Cs₂Te(111) surface (Fm3̄m) / ML-r²SCAN / E_vac − E_VBM 3.0 eV
Na₂BrCl₅(010) surface (P2₁/m) / ML-r²SCAN / E_vac − E_VBM 7.2 eV
V₃CrAl₂O₁₂(311̄) surface (C2/m) / ML-r²SCAN / E_vac − E_VBM 6.6 eV
Na2SnGeAt3Br3 (P21/m), (10-1) surface / ML-r2SCAN+rVV10 / E_vac − E_VBM 5.7 eV
As₂S₂Se(0001) surface (R3̄m) / ML-r2SCAN+D4 / E_vac − E_VBM 5.7 eV
Cr₂PdCsO₈(0001) surface (P3̄) / ML-r²SCAN / E_vac − E_VBM 4.8 eV
MgCa₂TeO₆(0001) surface (R3̄) / ML-r²SCAN / E_vac − E_VBM 4.9 eV
Na4MgHgF8 (F-43m), (110) surface / ML-r²SCAN / E_vac − E_VBM 7.0 eV
SnSiO₄(010) surface (Cmmm) / ML-r²SCAN / E_vac − E_VBM 7.6 eV
Sc₁₄Pb₃Se₂₄(001) surface (C2) / ML-r2SCAN+rVV10 / E_vac − E_VBM 5.3 eV
K3IBr2 (P-3m1), (0001) surface / ML-r2SCAN+rVV10 / E_vac − E_VBM 6.3 eV
Na₂RbSeF(100) surface (Pna2₁) / ML-r²SCAN / E_vac − E_VBM 3.2 eV
K₃GdHo₂O₆(100) surface (P1) / ML-r²SCAN (remark: 4f levels left out) / E_vac − E_VBM 3.1 eV
BaTe₂O₆(031) surface (Cmcm) / ML-r2SCAN+rVV10 / E_vac − E_VBM 6.2 eV
ZrHfCa₁₄N₁₂(121) surface (I4̄) / ML-r²SCAN / E_vac − E_VBM 2.1 eV
MoKCsSe₄(102̄) surface (P2₁/m) / ML-r2SCAN+rVV10 / E_vac − E_VBM 4.8 eV
SnCdRb₂S₄(110) surface (I4̄2m) / ML-r²SCAN / E_vac − E_VBM 3.8 eV
TiS2 (R-3m), (11-20) surface / ML-r2SCAN+D4 / E_vac − E_VBM 6.1 eV
MgSe(111) surface (F4̄3m) / ML-r²SCAN / E_vac − E_VBM 5.9 eV
Ca₂SrBaS₄(101̄1) surface (P3) / ML-r²SCAN / E_vac − E_VBM 4.5 eV
RhGaNiO₄(110) surface (P4₁22) / ML-r2SCAN+rVV10 / E_vac − E_VBM 5.0 eV
PbReO4Cl (Pmn21), (120) surface / ML-r²SCAN / E_vac − E_VBM 7.8 eV
BeGa2HfN4 (I-42m), (001) surface / ML-r²SCAN / E_vac − E_VBM 5.1 eV
WZnO₄(001) surface (P1̄) / ML-r²SCAN / E_vac − E_VBM 8.0 eV